Surrogate-model predictions

ML-estimated HSE06 gives interstitial Sn (Sn_i) diffusion in zircon-type ZrSiO4 (neutral) a migration barrier of 0.39 eV.

ML-HSE06 gives V_O-mediated N_O diffusion in rutile GeO2 (+3 charge state) a migration barrier of 2.34 eV.

ML-estimated HSE06 predicts that an Y–Ge defect pair (Y_Zn–Ge_Zn) in wurtzite ZnO (P6_3mc, hexagonal) (remark: shallow levels aren't counted) has a charge-state transition level (3+/+) referenced to the VBM of 1.91 eV.

ML-predicted HSE06 predicts that a Zn–B defect pair (Zn_Mg–B_Mg) in magnesium oxide MgO (Fm-3m, cubic) (remark: shallow levels aren't counted) has a charge-state transition level (+/0) referenced to the VBM of 5.39 eV.

surrogate HSE06 gives a Zn–Ag defect pair (Zn_Si–Ag_Si) in diamond cubic Si a complex binding energy ((Ag_Si–Zn_Si)^{0} formed from Ag_Si^{0} + Zn_Si^{0}, isolated defects minus complex) of 1.8 eV.

ML-predicted HSE06 predicts that a Li–Ga defect pair (Li_i–Ga_i) in zinc-blende GaAs (F-43m, cubic) (remark: shallow levels aren't counted) has a charge-state transition level (4+/2+) referenced to the VBM of 0.04 eV.

surrogate HSE06 predicts that Cu on Zr's site next to interstitial Na in HfZrO4 (Pc) (an ordered alloy) (remark: shallow levels aren't counted) has a charge-state transition level (-/2-) under the CBM of 2.78 eV.

estimated HSE06 gives a Sn–Mn defect pair (Sn_La–Mn_La) in A-La2O3 a complex binding energy ((Mn_La–Sn_La)^{3-} formed from Mn_La^{2-} + Sn_La^{-}, isolated defects minus complex) of 0.21 eV.

ML-estimated r2SCAN gives Ti migration by the vacancy mechanism in BeO (P63mc) (wurtzite, on Be's site, paired with a vacancy of Be, charge 0) a migration barrier of 2.28 eV.

estimated HSE06 predicts that a P–F defect pair (P_In–F_O) in cubic In2O3 has a complex binding energy ((F_O–P_In)^{3+} formed from F_O^{+} + P_In^{2+}, isolated defects minus complex) of -0.06 eV.

estimated HSE06 gives Fe on La's site next to interstitial N in rhombohedral LaAlO3 (R-3c) a complex binding energy ((Fe_La–N_i)^{0} formed from Fe_La^{0} + N_i^{0}, isolated defects minus complex) of 1.4 eV.

surrogate r2SCAN predicts that V_C-mediated S_C diffusion in 4H-SiC (-1 charge state) has a migration barrier of 3.67 eV.

surrogate HSE06 predicts that a Ta–Ta defect pair (Ta_Mo–Ta_Mo) in 2H-MoS2 (P6_3/mmc, hexagonal) has a complex binding energy ((Ta_Mo–Ta_Mo)^{-} formed from Ta_Mo^{-} + Ta_Mo^{-} + h⁺, isolated defects minus complex) of -0.18 eV.

estimated HSE06 gives a N–F defect pair (N_i–F_O) in rutile TiO2 (remark: shallow levels aren't counted) a charge-state transition level (5+/4+) referenced to the VBM of 0.33 eV.

ML-predicted HSE06 gives a F–Se defect pair (F_i–Se_N) in wurtzite GaN a complex binding energy ((Se_N–F_i)^{0} formed from Se_N^{+} + F_i^{-}, isolated defects minus complex) of 0.66 eV.

ML-HSE06 predicts that a Lu–La defect pair (Lu_Al–La_Al) in sapphire (Al2O3) (remark: shallow levels aren't counted) has a charge-state transition level (-/2-) referenced to the VBM of 8.09 eV.

ML-estimated HSE06 predicts that La on Hf's site next to a vacancy of Hf in monoclinic HfO2 (P21/c) (remark: shallow levels aren't counted) has a charge-state transition level (0/-) referenced to the VBM of 1.12 eV.

ML-predicted HSE06 gives V_Te-mediated Si_Te diffusion in zinc-blende ZnTe (neutral) a migration barrier of 1.65 eV.

surrogate HSE06 predicts that a vacancy–Sn defect pair (V_Se–Sn_Zn) in zinc-blende ZnSe has a complex binding energy (neutral defects, isolated defects minus complex) of 1.55 eV.

ML-estimated r2SCAN predicts that interstitial P (P_i) diffusion in β-Ga2O3 (+1 charge state) has a migration barrier of 1.07 eV.

ML-estimated r2SCAN predicts that V_Si-mediated Be_Si diffusion in C54 TiSi2 has a migration barrier of 0.86 eV.

ML-predicted HSE06 gives a Sn–Li defect pair (Sn_Zn–Li_In) in indium gallium zinc oxide InGaZnO4 (P2/m, monoclinic) (ordered alloy structure) a complex binding energy (Fermi level at the valence band maximum, isolated defects minus complex) of 0 eV.

estimated HSE06 predicts that a Zr–Mg defect pair (Zr_Ga–Mg_In) in CuAu-I ordered In0.5Ga0.5As (ordered alloy structure) has a complex binding energy ((Mg_In–Zr_Ga)^{0} formed from Mg_In^{-} + Zr_Ga^{+}, isolated defects minus complex) of 0.27 eV.

surrogate HSE06 predicts that P on O's site next to interstitial F in α-quartz SiO2 (P3221) (remark: shallow levels aren't counted) has a charge-state transition level (0/-) under the CBM of 2.58 eV.

estimated HSE06 predicts that a Mn–P defect pair (Mn_i–P_Zr) in monoclinic ZrO2 (P2_1/c, monoclinic) has a complex binding energy ((P_Zr–Mn_i)^{2+} formed from P_Zr^{+} + Mn_i^{+}, isolated defects minus complex) of 1.12 eV.

ML-predicted HSE06 predicts that a Te–Br defect pair (Te_Sb–Br_Sb) in zinc-blende GaSb (F-43m, cubic) has a complex binding energy ((Br_Sb–Te_Sb)^{+} formed from Br_Sb^{0} + Te_Sb^{+}, isolated defects minus complex) of 0.23 eV.

surrogate HSE06 gives a Ni–Fe defect pair (Ni_i–Fe_Al) in wurtzite AlN a complex binding energy ((Fe_Al–Ni_i)^{-} formed from Fe_Al^{-} + Ni_i^{0}, isolated defects minus complex) of 0.66 eV.

estimated r2SCAN gives V_N-mediated Cl_N diffusion in WC-type TaN a migration barrier of 4.42 eV.

estimated HSE06 gives an Al–Al defect pair (Al_B–Al_B) in zinc-blende BAs a complex binding energy (Fermi level at the conduction band minimum, isolated defects minus complex) of -0.14 eV.

ML-HSE06 gives a Li–B defect pair (Li_In–B_In) in cubic InP (F-43m, cubic) (remark: shallow levels aren't counted) a charge-state transition level (0/-) referenced to the VBM of 0.21 eV.

estimated HSE06 gives a vacancy of Y next to interstitial Cl in cubic Y2O3 (Ia-3) a complex binding energy ((V_Y–Cl_i)^{4-} formed from V_Y^{3-} + Cl_i^{-}, isolated defects minus complex) of -0.14 eV.

ML-predicted HSE06 gives a Cl–S defect pair (Cl_i–S_O) in cuprite Cu2O a complex binding energy ((S_O–Cl_i)^{0} formed from S_O^{0} + Cl_i^{0}, isolated defects minus complex) of 0.23 eV.